Estimated by a model fitted to DFT

estimated r2SCAN+rVV10 gives the FeAl₆ (100)/Re (10-10) interface a work of interfacial separation of 3.87 J m-2. estimated r2SCAN+rVV10 predicts that the SrGa₄ (103)/FeAl₆ (100) interface has a work of interfacial separation of 1.51 J m-2.